Output of a DFT surrogate for materials that may not exist (not calculations).

formula, symmetry, system, method, formation energy [eV]
hexagonal ScPO₂, No. 194, "neutral V_P, P-rich regime", ML-DFT-r2SCAN, -0.1
orthorhombic yttrium disilicate, No. 62, "neutral V_Y, Y-rich regime", ML-DFT-r2SCAN, 16.0